# Predictions of a model fitted to DFT for possibly hypothetical materials (not calculations)

ML-r2SCAN+rVV10 run on Pb₁₄H₁₃PO₃S (P1̄, triclinic) finished: conduction-band effective mass = 0.40 m_e